Estimates, from a fitted model

Columns: ML-estimated band gap [electronvolts]; ML-estimated thermal conductivity [W/(m K)]; ML-estimated melting point [kelvins]; ML-estimated Debye characteristic temperature [K]
Fe$_{3}$PS$_{6.4}$O$_{0.6}$ [R3m], 1.32 2.3 1177 329
Pt$_{0.05}$S$_{2.95}$Te, 1.70 1.6 544 180
Lu$_{0.3}$Nd$_{0.7}$VO$_{4}$, 3.54 6.0 1979 395
Zn$_{4}$Te$_{3}$Se, 2.16 5.8 1548 236
K$_{1.88}$Rb$_{0.12}$Nd$_{2}$Ti$_{3}$O$_{10}$, 3.38 1.9 1823 495
Li0.475Cu0.025GePb1.75S4, 1.93 0.67 1010 204
MnMgMo$_{3}$O$_{8}$, 1.29 4.6 1557 476
Sm0.5Y0.5HSO5, 6.83 1.8 1108 408